Approximate values from a learned model (not calculations)

We ran ML-DFT (r2SCAN) on tetragonal AgCu₂SbS₄ (I4̄2m) (temperature: 300 K) and found that its lattice thermal diffusivity is 0.8 mm²/s. We ran ML-DFT (r2SCAN) on SnGeAsP (Cc) (at 300 K) and found that its lattice thermal diffusivity is 9 mm²/s. We ran ML-r²SCAN+U on cubic As₂SiO₄ (Fd3̄m) (temperature: 300 K) and found that its lattice thermal diffusivity is 2.1 mm²/s. We ran ML-r²SCAN+U on tetragonal Ca₃FeCoO₆ (I4/mmm) (temperature: 300 K) and found that its lattice thermal diffusivity is 1.3 mm²/s. When triclinic La₂YInAs₄O₁₆ (P1̄) (temperature: 300 K) is calculated with ML-DFT (r2SCAN), the lattice thermal diffusivity is 0.9 mm²/s. When tetragonal Tl₂SnSe (I4̄2d) (temperature: 300 K) is calculated with ML-r²SCAN+rVV10, the lattice thermal diffusivity is 0.5 mm²/s. When ScPSbO6 (C2/c) (at 300 K) is calculated with ML-r²SCAN+U, the lattice thermal diffusivity is 1.8 mm²/s. When orthorhombic MgBa₄Te₄Se (Imm2) (temperature: 300 K) is calculated with ML-r²SCAN+rVV10, the lattice thermal diffusivity is 1.7 mm²/s. We ran ML-r²SCAN+U on orthorhombic Li₂MnVO₄F (Pnma) (temperature: 300 K) and found that its lattice thermal diffusivity is 1.1 mm²/s. When cubic Ca₆SnO₈ (Fm3̄m) (temperature: 300 K) is calculated with ML-DFT (r2SCAN), the lattice thermal diffusivity is 4 mm²/s. When ScBr3 (C2/m) (at 300 K) is calculated with ML-r²SCAN+rVV10, the lattice thermal diffusivity is 1.3 mm²/s. We ran ML-r²SCAN+U on monoclinic Mn₂GeSi₄O₁₂ (C2) (temperature: 300 K) and found that its lattice thermal diffusivity is 1.3 mm²/s. When Sc4N2O3 (C2/m) (at 300 K) is calculated with ML-DFT (r2SCAN), the lattice thermal diffusivity is 6 mm²/s. We ran ML-DFT (r2SCAN) on orthorhombic PdTiO₄ (Cmmm) (temperature: 300 K) and found that its lattice thermal diffusivity is 6 mm²/s. When tetragonal ErSeF (P4/nmm) (temperature: 300 K) is calculated with ML-DFT (r2SCAN), the lattice thermal diffusivity is 1.8 mm²/s. We ran ML-DFT (r2SCAN) on Ba2Ra2Al2OsWO12 (P-1) (at 300 K) and found that its lattice thermal diffusivity is 1.2 mm²/s. When tetragonal SrBaPCl (P4/nmm) (temperature: 300 K) is calculated with ML-DFT (r2SCAN), the lattice thermal diffusivity is 2.1 mm²/s. When monoclinic Ca₂PdHf₂O₈ (C2/m) (temperature: 300 K) is calculated with ML-DFT (r2SCAN), the lattice thermal diffusivity is 3.3 mm²/s. We ran ML-DFT (r2SCAN) on hexagonal TlPbIO₆ (P6₃22) (temperature: 300 K) and found that its lattice thermal diffusivity is 0.7 mm²/s. We ran ML-r²SCAN+rVV10 on tetragonal Ca₄GeTe₅ (I4) (temperature: 300 K) and found that its lattice thermal diffusivity is 1.5 mm²/s. When Li3F8 (I4/mcm) (at 300 K) is calculated with ML-DFT (r2SCAN), the lattice thermal diffusivity is 0.8 mm²/s. We ran ML-r²SCAN+rVV10 on Cs2MnSiS4 (Fddd) (at 300 K) and found that its lattice thermal diffusivity is 0.7 mm²/s. When rhombohedral ZnBe₄PoTe₄ (R3m) (temperature: 300 K) is calculated with ML-DFT (r2SCAN), the lattice thermal diffusivity is 18 mm²/s. We ran ML-DFT (r2SCAN) on monoclinic yttrium aluminium borate (C2/c) (temperature: 300 K) and found that its lattice thermal diffusivity is 3.4 mm²/s. We ran ML-r²SCAN+U on tetragonal Mg₄Mn₆MoF₂₄ (P4₂/mnm) (temperature: 300 K) and found that its lattice thermal diffusivity is 1.5 mm²/s. We ran ML-DFT (r2SCAN) on monoclinic Ba₃SrPd₄F₁₆ (P2₁/c) (temperature: 300 K) and found that its lattice thermal diffusivity is 0.39 mm²/s. We ran ML-DFT (r2SCAN) on triclinic Sr₆Ca₄Al₅V₅O₃₀ (P1̄) (temperature: 300 K) and found that its lattice thermal diffusivity is 1.0 mm²/s. When triclinic ScIn₃Sn₈Sb₄Te₄ (P1̄) (temperature: 300 K) is calculated with ML-r²SCAN+rVV10, the lattice thermal diffusivity is 0.9 mm²/s. We ran ML-r²SCAN+rVV10 on Ra12Sr3Mg2Po15Te2 (R-3m) (at 300 K) and found that its lattice thermal diffusivity is 1.3 mm²/s. When triclinic Cs₆K₂Zr₃GeF₂₄ (P1̄) (temperature: 300 K) is calculated with ML-DFT (r2SCAN), the lattice thermal diffusivity is 0.28 mm²/s. We ran ML-DFT (r2SCAN) on orthorhombic Sr₇Sb₂O₁₂ (Cmcm) (temperature: 300 K) and found that its lattice thermal diffusivity is 0.7 mm²/s.